Machine-learning estimates for known or invented materials (not calculations):

formula, space group, theory, result
Tl2HfSe2S, Immm, ML-HSE06, predicted E_gap with SO coupling 1.10 eV
Hf8Zn5Ge2PdRh, Cm, ML-r2SCAN, interband ε2 averaged over 800–2500 nm 42.3